crystal	space group	method	E_f [eV atom⁻¹]
CdC₄O₄	I4/mcm, no. 140	ML-r²SCAN	-0.7
Be₂TlV₈Cd₂Se₁₄S₆	Pmm2, no. 25	ML-r²SCAN	-0.9
Zr₄Zn₂IrPd₃	P3m1, no. 156	ML-r²SCAN	-0.7
GeBi	P4/nmm, no. 129	ML-r²SCAN	0.2